At the ML-HSE06, on the structure from r²SCAN+rVV10 level, orthorhombic strontium dithionate [Cmcm] shows an optical dielectric constant ε∞ calculated with HSE06 of 2.48. At the ML model of a dielectric-dependent hybrid + SOC level, β-Al0.25In0.25Ga1.5O3/β-Al1.25In0.5Ga0.25O3, coherently strained to (001)-oriented β-Al0.75Ga1.25O3 (remark: this method failed a lab check) shows a ΔEc (second layer relative to the first layer) of 0.40 eV. At the ML-r²SCAN+U level, YMnInO5 [Pnma] shows a ΔEf of -2.53 eV atom⁻¹. At the ML-r2SCAN meta-GGA level, crystalline Hf3AlC4 on amorphous HfO2 with 2 O/nm² between them (remark: a learned potential made the glass; this method failed a lab check) shows a metal gate effective work function of 3.47 eV. According to ML-r²SCAN+rVV10 with HSE06 band edges, the TiN(100)/1L HfSe2 contact (remark: this method failed a lab check) has an electron barrier height of 0.14 eV. According to ML-r2SCAN meta-GGA, cubic La2 Ni2 Pd11 Sc3 [Pm-3m] has a modulus of rigidity of 47.5 GPa. According to ML-HSE06 + SOC, GaN/InxAl1−xN (x = 0.1875), coherently strained to (10−10)-oriented In0.14Al0.86N (remark: this method failed a lab check) has a ΔEc (second layer relative to the first layer) of 0.21 eV. According to ML-r2SCAN meta-GGA, PtSi/diamond(111) has an interfacial energy σ of 3.20 J m-2. According to ML-HSE06 hybrid DFT, monoclinic Bi1 In1 S3(010) surface [P21/m] (from the bulk band edges) has an ionization energy of 6.43 eV. According to ML-r2SCAN meta-GGA, tetragonal Ba1 I4 Li2 [I-42d] has a bulk modulus of 16.4 GPa. At the ML-r2SCAN meta-GGA level, rhombohedral O6 Sr3 Tc1 Zn1 [R-3c] shows a bulk modulus of 117 GPa. At the ML-RPBE level, tetragonal O1 W2(112) surface [I41/amd] shows a RPBE Ead(CO) of -1.93 eV.